Surrogate-model predictions

| Formula | Theory | Work of separation [J/m^2] |
|---|---|---|
| orthorhombic Ru4Si3(001) with a tetragonal dicobalt boride (101) overlayer | ML-r2SCAN+rVV10 | 4.1 |